ML estimates for possibly hypothetical materials (not first-principles results)

According to ML-r2SCAN+rVV10, InMg2AgTe4 (I-42m) (remark: without LO-TO splitting) has a top zone-centre optical mode of 252 cm-1.
At the ML-r2SCAN level, Pt20InMg4Ca3 (Amm2) shows an incompressibility of 169 GPa.
At the ML-r2SCAN level, AlB4As4N (R3m) shows a rigidity modulus of 123 GPa.
At the ML-r2SCAN+rVV10 level, InVClOF5 (Cmcm) shows an effective hole mass of 4.5 m_e.
At the ML-r2SCAN level, a Ta3Ni gate on hafnium silicate, with 7 O/nm² at the interface (remark: a learned potential made the glass; this method failed a lab check) shows an effective work function of the metal on the dielectric of 4.41 eV.
According to an ML model of a learned potential, amorphous Si67Al24Sc9 oxide has a dens. of 2.40 g/cm3.
At the ML-r2SCAN with HSE06 band edges level, ScPd2Ga on 4H-SiC(0001) (remark: this method failed a lab check) shows an n-SBH of 1.48 eV.
According to ML-r2SCAN, PdIr5TcTa2Mg6 (Immm) has an ω_p of 3.83 eV.
At the ML-r2SCAN level, the (100) surface of Pt3S4 (Fd-3m) shows a workfunction of 5.44 eV.
According to ML-r2SCAN, ZnNi4AgO8 (P-1) has a rigidity modulus of 57 GPa.
At the ML-r2SCAN level, PtIr3Mg2Si4 (P-4m2) shows a rigidity modulus of 46.5 GPa.
At the ML-r2SCAN+U level, Al3Cr3Ag2O16 (C2/m) shows a formation energy per atom of -1.79 eV/atom.
According to ML-r2SCAN+rVV10, RbCsSe3 (Cmc21) has a formation energy per atom of -0.99 eV/atom.
According to ML-r2SCAN+rVV10 with HSE06 band edges, monolayer ZrS3 on Co(10-10) (remark: this method failed a lab check) has an n-SBH of 0.22 eV.
According to ML-r2SCAN with HSE06's shift, glassy Ge13S56Te31 (remark: a learned potential made the glass; this method failed a lab check) has an estimated Tauc gap of 1.09 eV.
According to ML-HSE06, Pb2OIF (Cmme) has an estimated band gap of 2.94 eV.